Approximate values: calculated results with some random noise added.

The barrier height for holes going from HgCdTe$_{2}$ to CdZnTe$_{2}$ for tetragonal HgCdTe$_{2}$(001) [zincblende (100)] grown on tetragonal CdZnTe$_{2}$(100) [zincblende (110)], according to approximate r2SCAN+rVV10 with HSE06 band edges, is -0.06 eV.
The approximate HSE06 prediction for the E$_{b}$ (neutral defects, positive = bound) of a defect pair of H in an interstitial position and a substitutional Pt impurity in diamond cubic silicon (Fd$\bar{3}$m) is 1.9 eV.
Approximate r2SCAN with HSE06 band edges | a ZrC contact to GaN(10$\bar{1}$0) (remark: this method failed its lab check) | Schottky barrier to the valence band | 2.3 eV
Evaluating the metastable trap level E$_{t}$ − E$_{v}$ (3+/2+) for interstitial C next to interstitial F in 4H-SiC (P63mc) (remark: the host may rearrange around C_i–F_i(+3)) with approximate HSE06 gives 0.94 eV.
The approximate r2SCAN impurity energy difference (AlAs bulk minus GaAs bulk) for Cd_Al or Cd_Ga at the AlAs/GaAs(001) interface (1.56·10¹⁴ at./cm²) is about 0.1 eV.
The value we adopt for the approximate r2SCAN migration energy barrier E$_{m}$ parallel to the (0 0 1) plane of S migration by the vacancy mechanism in GaN (P63mc, wurtzite, on N's site, paired with a vacancy of N, charge +2) (remark: The guest and the vacancy have formal charges of one sign, so they may repel, and be kept together only by the definition) is 4.4 eV.
